amorphous Ti83Hf13Bi4 oxide was studied in ML-r2SCAN with HSE06's shift (remark: a learned potential made the glass; this method failed a lab check), where its estimated Tauc gap energy E<sub>T</sub> equals 3.98 eV. amorphous GeTeSe (atomic ratio Ge:Te:Se = 37:35:28) was studied in ML-r2SCAN with HSE06's shift (remark: a learned potential made the glass; this method failed a lab check), where its estimated Tauc gap energy E<sub>T</sub> equals 0.69 eV. amorphous Nb70Ti18Zr12 oxide was studied in ML-r2SCAN with HSE06's shift (remark: a learned potential made the glass; this method failed a lab check), where its estimated Tauc gap energy E<sub>T</sub> equals 4.15 eV. amorphous Si38Co34Y28 oxide was studied in ML-r2SCAN with HSE06's shift (remark: a learned potential made the glass; this method failed a lab check), where its estimated Tauc gap energy E<sub>T</sub> equals 4.35 eV. Within ML-r2SCAN with HSE06's shift, amorphous Ge–Zr–O–N (32.6 at.% Ge, 3.2 at.% Zr, 49.4 at.% O and 14.8 at.% N) (remark: a learned potential made the glass; this method failed a lab check) is found to have an estimated Tauc gap energy E<sub>T</sub> of 3.77 eV. Within ML-r2SCAN with HSE06's shift, amorphous SbTeS (atomic ratio Sb:Te:S = 18:23:59) (remark: a learned potential made the glass; this method failed a lab check) is found to have an estimated Tauc gap energy E<sub>T</sub> of 1.08 eV. amorphous Si–Sc–O (30.5 at.% Si, 3.4 at.% Sc and 66.1 at.% O) was studied in ML-r2SCAN with HSE06's shift (remark: a learned potential made the glass; this method failed a lab check), where its estimated Tauc gap energy E<sub>T</sub> equals 6.61 eV. amorphous Si–La–Zr–O (24.9 at.% Si, 7.3 at.% La, 2.4 at.% Zr and 65.5 at.% O) was studied in ML-r2SCAN with HSE06's shift (remark: a learned potential made the glass; this method failed a lab check), where its estimated Tauc gap energy E<sub>T</sub> equals 6.21 eV.